Estimates, from a fitted model

For each compound: ML-estimated lattice thermal conductivity [W/(m K)]; ML-estimated Young modulus [gigapascals]; ML-estimated Debye temperature θ_D [kelvin]
Pd2Sn2Sr: 1.72, 61, 198
Ni4Sb7.5Sn4.5: 3.14, 106, 247
Y2SnTe4: 0.96, 55, 195
Sc2Cu2Ag3Sn3: 1.88, 100, 242
Ba3InSb3 (space group P21/c, #14): 0.71, 44.3, 174
NdAgSe2: 0.89, 63, 210
Ga0.3In0.7N: 47.8, 176, 443
Ta0.086V0.774CoSb: 3.70, 169, 368
EuZn1.9Mg0.1Sb2: 1.63, 56, 207
Zr2GaNi2P: 6.6, 217, 398
Zn3Sn3Sb4P2: 5.2, 73, 264
RuGe0.27Sb2Te0.73: 1.61, 121, 255
TaGaPt (space group F-43m, #216): 15.0, 200, 290
LiTc3Ni3Sb18P5: 1.63, 120, 286
GaAs0.79P0.21: 24.3, 117, 357
OP2: 12.4, 35.3, 314
Ba3SiS: 0.83, 39.8, 192
YbMn2As2: 4.80, 90, 267
K7Ga3As6: 0.89, 26.5, 198
Ta0.81Co0.74Fe0.26Sb (space group F-43m, #216): 2.70, 188, 304
Ca3In3Sb5: 1.10, 55, 207
Ba0.5Ge0.5S: 1.08, 46.1, 224
AgAs2: 0.72, 63, 215
Nb2SB0.14C0.86: 10.7, 248, 453